Estimates for ideal, clean interfaces

TiO2(110) [P4_2/mnm]/BiF3(101)
functional: ML-estimated r2SCAN+rVV10
work of separation (WoS): 0.8 J/m2

NbRh3(100)/V3Sn(100)
functional: ML-estimated r2SCAN+rVV10
work of separation (WoS): 4.8 J/m2

Fm-3m Ni(111) on P3121 GaAsO4(0001)
functional: ML-estimated r2SCAN+rVV10
remark: this method failed a lab check: work of separation
work of separation (WoS): 1.7 J/m2

Mo(110)/Bi2Al4O9(010)
functional: ML-estimated r2SCAN+rVV10
remark: this method failed a lab check: work of separation
work of separation (WoS): 1.6 J/m2

P-6m2 MoC(10-10) on P21/c HfO2(111)
functional: ML-estimated r2SCAN+rVV10
remark: this method failed a lab check: work of separation
work of separation (WoS): 1 J/m2

FeSe2(101)/SrTiO3(110)
functional: ML-estimated r2SCAN+rVV10
work of separation (WoS): 0.8 J/m2

Pm-3m TmAu(100) on Fd-3m Bi2Ir2O7(100)
functional: ML-estimated r2SCAN+rVV10
work of separation (WoS): 4.3 J/m2

SrNiF6(11-20)/SrGa2Te4(110)
functional: ML-estimated r2SCAN+rVV10
work of separation (WoS): 1.1 J/m2

Ta2C(01-11)/SrPd2(110)
functional: ML-estimated r2SCAN+rVV10
work of separation (WoS): 2.9 J/m2

Pm-3m HoTl(100) on P-62m Pd2Si(11-21)
functional: ML-estimated r2SCAN+rVV10
work of separation (WoS): 3.2 J/m2

CuCl(110)/Sm2O2Se(01-11)
functional: ML-estimated r2SCAN+rVV10
work of separation (WoS): 0.5 J/m2

Ce(111) on top of Mo-terminated cubic perovskite-type SrMoO3(001)
functional: ML-estimated r2SCAN+rVV10
remark: this method has passed no lab check, and failed one on pairs that react
interfacial cleavage energy: 2.9 J/m2

TiIr3(111)/ScAs(100)
functional: ML-estimated r2SCAN+rVV10
work of separation (WoS): 2.8 J/m2

Pt2Te3(0001)/BaCl2(100)
functional: ML-estimated r2SCAN+rVV10
remark: this method failed a lab check: work of separation
work of separation (WoS): 0.2 J/m2

Ag(100)/B13C2(01-15)
functional: ML-estimated r2SCAN+rVV10
work of separation (WoS): 2.2 J/m2

Fm-3m Rh(111) on P63/mcm Zr5Al3C(0001)
functional: ML-estimated r2SCAN+rVV10
work of separation (WoS): 5.1 J/m2

Ti3B4(001)/YGe(111)
functional: ML-estimated r2SCAN+rVV10
work of separation (WoS): 2.2 J/m2

Hf3Al3C5(0001)/CrGeTe3(0001)
functional: ML-estimated r2SCAN+rVV10
remark: this method failed a lab check: work of separation
work of separation (WoS): 1.5 J/m2

P4/mmm CuAu(110) on Pnma IrGe(001)
functional: ML-estimated r2SCAN+rVV10
work of separation (WoS): 2.5 J/m2

Fm-3m Cu(110) on Imma Zn2SnO4(100) [spinel (110)]
functional: ML-estimated r2SCAN+rVV10
remark: this method failed a lab check: work of separation
work of separation (WoS): 1.8 J/m2

ScS(100)/LaRh2(110)
functional: ML-estimated r2SCAN+rVV10
work of separation (WoS): 2.4 J/m2

Nb5Ge3(101)/HfSe3(10-1)
functional: ML-estimated r2SCAN+rVV10
remark: this method failed a lab check: work of separation
work of separation (WoS): 2.5 J/m2

ZrGe(001)/Mg(0001)
functional: ML-estimated r2SCAN+rVV10
work of separation (WoS): 1.7 J/m2

LaCuO3(01-12)/Cs2HgO2(110)
functional: ML-estimated r2SCAN+rVV10
remark: this method failed a lab check: work of separation
work of separation (WoS): 0.8 J/m2